Neural-network predictions for real and hypothetical materials (not first-principles results).

We ran ML-r2SCAN with hybrid band edges on the Y$_{0.7}$B$_{0.3}$O$_{1.5}$–indium antimonide interface (remark: a learned potential made the glass; this method failed a lab check) and found that its electron injection barrier is 3.56 eV.